{"formula": "monoclinic Ta3Ni5O12", "sg": "Cc, monoclinic", "xc": "ML-r²SCAN+U shifted to the HSE06 gap", "refractive index at long wavelengths": 2.29}
{"formula": "cubic Be3HgTe4", "sg": "P-43m, cubic", "xc": "ML-r²SCAN shifted to the HSE06 gap", "refractive index at long wavelengths": 2.80}
{"formula": "tetragonal TiCs2F5", "sg": "P4/mmm, tetragonal", "xc": "ML-r²SCAN shifted to the HSE06 gap", "refractive index at long wavelengths": 1.465}
{"formula": "C12H9Cl4N2O2", "sg": "P-1", "xc": "ML-r²SCAN+rVV10 shifted to the HSE06 gap", "refractive index at long wavelengths": 2.03}
{"formula": "Tl2NaIrCl6", "sg": "I4/m", "xc": "ML-r²SCAN+rVV10 shifted to the HSE06 gap", "refractive index at long wavelengths": 2.02}
{"formula": "orthorhombic WKAsO6", "sg": "Ima2, orthorhombic", "xc": "ML-r²SCAN shifted to the HSE06 gap", "refractive index at long wavelengths": 1.99}
{"formula": "rhombohedral RuTi2Ba3O9", "sg": "R3m, rhombohedral", "xc": "ML-r²SCAN shifted to the HSE06 gap", "refractive index at long wavelengths": 2.43}
{"formula": "orthorhombic Bi2SrTe4", "sg": "Pnma, orthorhombic", "xc": "ML-r²SCAN shifted to the HSE06 gap with spin–orbit coupling", "refractive index at long wavelengths": 4.38}
{"formula": "K6Cd6Te6Se2O", "sg": "P21", "xc": "ML-r²SCAN+rVV10 shifted to the HSE06 gap", "refractive index at long wavelengths": 2.32}
{"formula": "Mg2MoF8", "sg": "C2/m", "xc": "ML-r²SCAN+U shifted to the HSE06 gap", "refractive index at long wavelengths": 1.541}
{"formula": "orthorhombic PbKFrCl4", "sg": "Cmm2, orthorhombic", "xc": "ML-r²SCAN shifted to the HSE06 gap with spin–orbit coupling", "refractive index at long wavelengths": 1.82}
{"formula": "tetragonal TlRb2IBr2", "sg": "I4/mmm, tetragonal", "xc": "ML-r²SCAN+rVV10 shifted to the HSE06 gap", "refractive index at long wavelengths": 1.84}
{"formula": "Co2P2O7·2H2O", "sg": "P21/c", "xc": "ML-r²SCAN+U shifted to the HSE06 gap", "refractive index at long wavelengths": 1.64}
{"formula": "monoclinic Pb4SCl6", "sg": "Cm, monoclinic", "xc": "ML-r²SCAN+rVV10 shifted to the HSE06 gap", "refractive index at long wavelengths": 2.28}
{"formula": "tetragonal MnLuSbO6", "sg": "P4_2nm, tetragonal", "xc": "ML-r²SCAN+U shifted to the HSE06 gap", "refractive index at long wavelengths": 2.20}
{"formula": "orthorhombic BeBaH4", "sg": "Pnma, orthorhombic", "xc": "ML-r²SCAN shifted to the HSE06 gap", "refractive index at long wavelengths": 1.88}
{"formula": "orthorhombic TaMnSr4O8", "sg": "Cmmm, orthorhombic", "xc": "ML-r²SCAN+U shifted to the HSE06 gap", "refractive index at long wavelengths": 1.95}
{"formula": "monoclinic NpY3RbK3Se8", "sg": "P2_1/c, monoclinic", "xc": "ML-r²SCAN shifted to the HSE06 gap", "refractive index at long wavelengths": 2.24}
{"formula": "CuCaSbO6", "sg": "P42nm", "xc": "ML-r²SCAN shifted to the HSE06 gap", "refractive index at long wavelengths": 2.67}
{"formula": "hexagonal GaHClO4", "sg": "P6_3mc, hexagonal", "xc": "ML-r²SCAN+rVV10 shifted to the HSE06 gap", "refractive index at long wavelengths": 1.67}
{"formula": "monoclinic InFeAs2O6", "sg": "C2/c, monoclinic", "xc": "ML-r²SCAN+U+rVV10 shifted to the HSE06 gap", "refractive index at long wavelengths": 2.03}
{"formula": "monoclinic MgLiNaTe2", "sg": "Pc, monoclinic", "xc": "ML-r²SCAN+rVV10 shifted to the HSE06 gap", "refractive index at long wavelengths": 2.22}
{"formula": "monoclinic Sn2Ti2Ta3LaO15", "sg": "C2/m, monoclinic", "xc": "ML-r²SCAN shifted to the HSE06 gap", "refractive index at long wavelengths": 2.26}
{"formula": "triclinic GdNiO5As", "sg": "P-1, triclinic", "xc": "ML-r²SCAN+U shifted to the HSE06 gap", "refractive index at long wavelengths": 1.90}